These calculated values have been blurred a little, so none is exact

| Formula | Symmetry | Case | Theory | Result |
|---|---|---|---|---|
| diamond cubic Si | Fd-3m | Ga on Si's site next to interstitial C | approximate HSE06 | E_bind for (Ga(Si)-C(i))^{×} from Ga(Si)′ + C(i)^{•} (isolated defects minus complex) 0.91 eV |
| carbon | Fd-3m | Be–N complex (Be(C)–N(C)) | approximate HSE06 | E_bind for (Be(C)-N(C))^{•} from Be(C)^{×} + N(C)^{•} (isolated defects minus complex) 2.4 eV |